A fitted model's guesses for materials that may not exist (not first-principles results).

formula, symmetry, system, functional, remark, result
Cd0.75Mg0.25S0.5Se0.5/In0.5Al0.3125Ga0.1875As heterojunction (substrate: GaAs(001)), -, -, ML-HSE06+SOC, this method failed a lab check, VBO (first layer relative to the second layer) -1.18 eV
Zr0.56Si0.3Hf0.08Al0.06Ox glass, -, -, ML-r²SCAN with HSE06's shift, a learned potential made the glass; this method failed a lab check, predicted optical band gap Eg from the Tauc plot 5.40 eV
MnHf2Sb, "P63/mmc, No. 194", -, ML-DFT-r2SCAN, -, shear modulus G 55 GPa
Tm2RuCd2, C2/c, "neutral Cd vacancy, Cd-rich", ML-r²SCAN+rVV10, -, E_f 1.30 eV
"CuGaSe2(110) with a WSe2(0001) overlayer, lattice match 3", -, -, ML-r²SCAN+rVV10 with HSE06 band edges, -, VBO (film relative to the substrate) 0.47 eV
Sr12RhPd5, C2/m, "Sr migration by the vacancy mechanism, path: the easiest", ML-r²SCAN+rVV10 on a learned potential's paths, -, E_mig 0.59 eV
(110) Zr2MgO5 surface, "Cmcm, No. 63", from the bulk band edges, ML-DFT-HSE06, -, ionization potential 7.66 eV
"non-crystalline Ni–Ta–B (85 at.% Ni, 9 at.% Ta and 6 at.% B)", -, -, ML-DFT-r2SCAN, a learned potential made the glass; the modulus is about 15% above a fully relaxed glass's, Young's modulus E 132 GPa